Estimates, from a fitted model

Columns: ML-estimated minimum direct gap [eV]; ML-estimated rigidity modulus [GPa]
GeS0.7Se0.3 (Pnma, #62) is 1.44 22.1
Sr3SiCl2 is 1.37 19.5
AgS2Tb is 2.68 25.2
FeSBr is 1.62 14.2
Ni2Ga2S5 is 1.50 27.2
Hf0.5Ta0.73N0.27O1.5 is 1.68 116
Tl9LuTe6 is 0.48 14.4
HoCd6Te4Br7 is 2.88 11.3
SrHf2IN3 is 2.54 52
Tl1.6Cu0.4In2SeS3 is 1.90 15.3
Cs2AgBi(FBr2)2 is 3.06 10.2
GaP0.99Bi0.01 is 2.35 54
In0.7Bi0.3Cl3 is 4.52 8.1
Ca3Bi2Se6 is 1.53 24.5
EuDyAgSe3 is 1.66 26.3
Cu2Se11As9 is 1.36 15.0
NiAl2S4 is 1.82 29.8